amorphous Y46As45La9 oxynitride with 23% N | an ML model of a learned potential | ρ 4.9 g cm⁻³
amorphous antimony-tellurium-sulfur (41 at.% Sb, 27 at.% Te and 32 at.% S) | an ML model of a learned potential | ρ 5.1 g cm⁻³
amorphous Si37Sb13As50 | an ML model of a learned potential | ρ 4.3 g cm⁻³
amorphous silicon-antimony-tellurium-selenium (7 at.% Si, 9 at.% Sb, 70 at.% Te and 14 at.% Se) | an ML model of a learned potential | ρ 5.4 g cm⁻³
amorphous As85Mg15 oxynitride with 23% N | an ML model of a learned potential | ρ 3.9 g cm⁻³
amorphous Al29Te9.2O61.8 | an ML model of a learned potential | ρ 3.6 g cm⁻³
amorphous Sr20.5Ge15.6Al4.9O59 | an ML model of a learned potential | ρ 4.1 g cm⁻³
amorphous Si26.1Al5.8Ti2.4O65.7 | an ML model of a learned potential | ρ 2.3 g cm⁻³
amorphous Sr20.4Si19.9Ti2.1O43.8N13.8 | an ML model of a learned potential | ρ 3.7 g cm⁻³
amorphous Si27.4Mg10.1O57.5N5 | an ML model of a learned potential | ρ 2.5 g cm⁻³
amorphous Ga29Te9S62 | an ML model of a learned potential | ρ 3.3 g cm⁻³
amorphous Sb15Se64Te21 | an ML model of a learned potential | ρ 5.0 g cm⁻³
amorphous germanium-sulfur (47 at.% Ge and 53 at.% S) | an ML model of a learned potential | ρ 3.4 g cm⁻³
amorphous Si16.2Al13.1Mg9.3O61.4 | an ML model of a learned potential | ρ 2.6 g cm⁻³
amorphous Mg20.5Si15.6Sc4.9O59 | an ML model of a learned potential | ρ 2.9 g cm⁻³
amorphous Ge30Sb10Te45Se15 | an ML model of a learned potential | ρ 5.3 g cm⁻³
amorphous Si51La49 oxide | an ML model of a learned potential | ρ 4.5 g cm⁻³
amorphous Si19.5La11.6Al5.1O63.9 | an ML model of a learned potential | ρ 3.8 g cm⁻³
amorphous Al16Mg16Ga6La5.2O56.8 | an ML model of a learned potential | ρ 3.7 g cm⁻³
amorphous selenium-sulfur (36 at.% Se and 64 at.% S) | an ML model of a learned potential | ρ 2.8 g cm⁻³
amorphous germanium-silicon-tellurium (26 at.% Ge, 15 at.% Si and 59 at.% Te) | an ML model of a learned potential | ρ 4.8 g cm⁻³
amorphous Ga13Ge13Sb7Te67 | an ML model of a learned potential | ρ 5.4 g cm⁻³
amorphous Mg74Si26 oxide | an ML model of a learned potential | ρ 2.8 g cm⁻³
amorphous Si66La34 oxynitride with 21% N | an ML model of a learned potential | ρ 4.1 g cm⁻³
amorphous Si25.1Y6.4La2.1Sr1.8O64.7 | an ML model of a learned potential | ρ 3.1 g cm⁻³
amorphous Ti12.6Si12.3La10.2O65 | an ML model of a learned potential | ρ 4.3 g cm⁻³
amorphous Ge27Al7.6O65.4 | an ML model of a learned potential | ρ 3.1 g cm⁻³
amorphous germanium-arsenic-tellurium-selenium (39 at.% Ge, 10 at.% As, 36 at.% Te and 15 at.% Se) | an ML model of a learned potential | ρ 5.0 g cm⁻³
amorphous germanium-silicon-antimony-tellurium-selenium (24 at.% Ge, 13 at.% Si, 16 at.% Sb, 31 at.% Te and 16 at.% Se) | an ML model of a learned potential | ρ 4.8 g cm⁻³
amorphous silicon-selenium (23 at.% Si and 77 at.% Se) | an ML model of a learned potential | ρ 3.4 g cm⁻³
amorphous Se64Ti36 oxynitride with 12% N | an ML model of a learned potential | ρ 4.0 g cm⁻³
amorphous Si22.9Ta12.3O40.8N24 | an ML model of a learned potential | ρ 4.6 g cm⁻³